Estimates for ideal, clean interfaces

Calculations on Na(100) [Im-3m] on top of CoPt(001) [P4/mmm] with estimated r2SCAN+rVV10 yield an interfacial work of separation of 1.98 J/m^2. With estimated r2SCAN+rVV10, we obtain for ThNi2(10-10) [P6/mmm] on top of Fe3Al2Si4(010) [Cmcm] an interfacial work of separation of 4.77 J/m^2. Calculations on Fm-3m NbC(100) on Fm-3m TbTe(100) with estimated r2SCAN+rVV10 yield an interfacial work of separation of 1.11 J/m^2. Calculations on Amm2 BaTiO3(010) on Pmc21 ScAlN2(100) [wurtzite (11-20)] with estimated r2SCAN+rVV10 yield an interfacial work of separation of 2.04 J/m^2. Calculations on Pt2Ge3(100) [Pnma] on top of Nb4N5(100) [I4/m] with estimated r2SCAN+rVV10 yield an interfacial work of separation of 2.06 J/m^2. Calculations on Ta2O5(110) [C2/c] on top of MgBr2(0001) [P-3m1] with estimated r2SCAN+rVV10 yield an interfacial work of separation of 0.29 J/m^2. Calculations on Cmcm YSi(010) on Fm-3m ThN(100) with estimated r2SCAN+rVV10 yield an interfacial work of separation of 1.94 J/m^2. With estimated r2SCAN+rVV10, we obtain for AlAs(110) [F-43m] on top of HgCdTe2(100) [P-4m2] [zincblende (110)] an interfacial work of separation of 0.58 J/m^2. With estimated r2SCAN+rVV10, we obtain for NbSb2(20-1) [C2/m] on top of La(111) [Fm-3m] an interfacial work of separation of 2.46 J/m^2. With estimated r2SCAN+rVV10, we obtain for PtSi(100) [Pnma] on top of SrO2(001) [I4/mmm] (remark: this method failed a lab check: work of separation) an interfacial work of separation of 3.33 J/m^2. With estimated r2SCAN+rVV10, we obtain for Pt2Ge3(001) [Pnma] on top of Pt2Si(100) [I4/mmm] an interfacial work of separation of 2.22 J/m^2. With estimated r2SCAN+rVV10, we obtain for CaI2(0001) [P-3m1] on top of RbTmO2(0001) [R-3m] an interfacial work of separation of 0.16 J/m^2. With estimated r2SCAN+rVV10, we obtain for Hf(10-10) [P63/mmc] on top of Cr(100) [Im-3m] an interfacial work of separation of 3.25 J/m^2. With estimated r2SCAN+rVV10, we obtain for RuO2(101) [P42/mnm] on top of Ti2O(01-11) [P-3m1] an interfacial work of separation of 4.65 J/m^2. With estimated r2SCAN+rVV10, we obtain for Os(10-11) [P63/mmc] on top of FeNi3(110) [Pm-3m] an interfacial work of separation of 5.31 J/m^2. Calculations on NbAs(001) [I41md] on top of Hf3Ge(100) [P42/n] with estimated r2SCAN+rVV10 yield an interfacial work of separation of 4.1 J/m^2. With estimated r2SCAN+rVV10, we obtain for P213 RhSi(111) on P-62m Pd2Si(0001) an interfacial work of separation of 3.91 J/m^2. Calculations on HfIr3(100) [Pm-3m] on top of ZnSiAs2(100) [I-42d] with estimated r2SCAN+rVV10 (remark: this method failed a lab check: work of separation) yield an interfacial work of separation of 3.48 J/m^2. With estimated r2SCAN+rVV10, we obtain for Ba2ZnO3(001) [C2/c] on top of LiF(100) [Fm-3m] an interfacial work of separation of 0.53 J/m^2. Calculations on RuAs2(010) [Pnnm] on top of SiO2(110) [I-42d] with estimated r2SCAN+rVV10 yield an interfacial work of separation of 0.88 J/m^2. Calculations on NbN(10-10) [P-6m2] on top of Ho(10-10) [P63/mmc] with estimated r2SCAN+rVV10 yield an interfacial work of separation of 3.49 J/m^2. Calculations on Zr3O(11-23) [R-3c] on top of SrSe(100) [Fm-3m] with estimated r2SCAN+rVV10 (remark: this method failed a lab check: work of separation) yield an interfacial work of separation of 1.03 J/m^2. With estimated r2SCAN+rVV10, we obtain for Hf3AlN(001) [Cmcm] on top of Pd4S(100) [P-421c] an interfacial work of separation of 4.69 J/m^2. With estimated r2SCAN+rVV10, we obtain for Al(001) in contact with B-terminated W2B(001) (remark: this method has passed no lab check, and failed one on pairs that react) an interfacial work of separation of 3.15 J/m^2. With estimated r2SCAN+rVV10, we obtain for Mo3Ge(100) [Pm-3n] on top of ZrRu(100) [Pm-3m] an interfacial work of separation of 4.61 J/m^2. With estimated r2SCAN+rVV10, we obtain for Ta(110) in contact with diamond-type C(110) (remark: this method failed its lab check) an interfacial work of separation of 6.03 J/m^2. With estimated r2SCAN+rVV10, we obtain for VB2(10-11) [P6/mmm] on top of LiBr(100) [Fm-3m] (remark: this method failed a lab check: work of separation) an interfacial work of separation of 0.47 J/m^2. With estimated r2SCAN+rVV10, we obtain for CuAu(101) [P4/mmm] on top of Mg(0001) [P63/mmc] an interfacial work of separation of 2.34 J/m^2. With estimated r2SCAN+rVV10, we obtain for P6/mmm YbSi2(10-11) on F-43m AgI(110) (remark: this method failed a lab check: work of separation) an interfacial work of separation of 0.73 J/m^2. With estimated r2SCAN+rVV10, we obtain for InGaN2(010) [Pmc21] [wurtzite (10-10)] on top of Cu2WS4(001) [I-42m] an interfacial work of separation of 0.52 J/m^2. With estimated r2SCAN+rVV10, we obtain for MoO2(101) [P42/mnm] on top of Cr2O3(0001) [R-3c] (remark: this method failed a lab check: work of separation) an interfacial work of separation of 1.69 J/m^2. With estimated r2SCAN+rVV10, we obtain for Lu(10-10) [P63/mmc] on top of Pb2OClF(010) [Cmme] (remark: this method failed a lab check: work of separation) an interfacial work of separation of 1.32 J/m^2.